Estimates for ideal, clean interfaces

P-6m2 WC(11-20) on R-3m RbTbS2(10-14) by surrogate r2SCAN+rVV10 (remark: this method failed a lab check: work of separation) → ideal work of separation 1.48 J/m2
hexagonal Dy(0001) deposited on cubic Rb2Se(111) by surrogate r2SCAN+rVV10 (remark: this method failed a lab check: work of separation) → ideal work of separation 0.5 J/m2
hexagonal Pt2Ge(10-10) deposited on hexagonal MgTe(10-10) by surrogate r2SCAN+rVV10 (remark: this method failed a lab check: work of separation) → ideal work of separation 1.16 J/m2
tetragonal TaP(101) deposited on hexagonal Sc5Ge3(10-10) by surrogate r2SCAN+rVV10 → ideal work of separation 3.27 J/m2
monoclinic Ni3Sn4(100) deposited on cubic ZrRh3(100) by surrogate r2SCAN+rVV10 → ideal work of separation 3.73 J/m2
cubic NdHg(110) deposited on tetragonal SnO2(110) by surrogate r2SCAN+rVV10 (remark: this method failed a lab check: work of separation) → ideal work of separation 2.47 J/m2
Pm-3m TbHg(100) on I4/mcm Co2B(110) by surrogate r2SCAN+rVV10 → ideal work of separation 4.16 J/m2
Pnnm NiSb2(110) on P4/nmm AgLaOS(102) by surrogate r2SCAN+rVV10 (remark: this method failed a lab check: work of separation) → ideal work of separation 1.12 J/m2
cubic Co2FeSi(110) deposited on orthorhombic NdRhO3(100) by surrogate r2SCAN+rVV10 (remark: this method failed a lab check: work of separation) → ideal work of separation 2.94 J/m2
cubic MgPd(110) deposited on monoclinic Ni5Ge3(100) by surrogate r2SCAN+rVV10 → ideal work of separation 2.75 J/m2
Sr(001)/Si-ended Mo5Si3(110) stack by surrogate r2SCAN+rVV10 (remark: this method has passed no lab check, and failed one on pairs that react) → ideal work of separation 1.7 J/m2
cubic HgPo(100) deposited on cubic YH2(111) by surrogate r2SCAN+rVV10 → ideal work of separation 1.86 J/m2